Machine-learning estimates, not calculations

{"compound": "monoclinic HfO2", "space_group": "P21/c", "system": "Se on O's site next to a vacancy of O", "method": "ML-estimated HSE06 hybrid DFT", "binding energy Eb for (Se_O–V_O)^+1 from Se_O^0 + V_O^+1 (positive = bound) [eV]": 0.9}
{"compound": "3C-carborundum", "space_group": "F-43m, #216", "system": "Pd_C-Be_Si associate", "method": "ML-predicted HSE06 hybrid DFT", "binding energy Eb for (Be_Si–Pd_C)^+1 from Be_Si^-1 + Pd_C^+2 (positive = bound) [eV]": 3.59}
{"compound": "β-gallium sesquioxide", "space_group": "C2/m, #12", "system": "Zn_Ga-Ni_Ga associate", "method": "ML-estimated HSE06 hybrid DFT", "binding energy Eb for EF at midgap (positive = bound) [eV]": -0.34}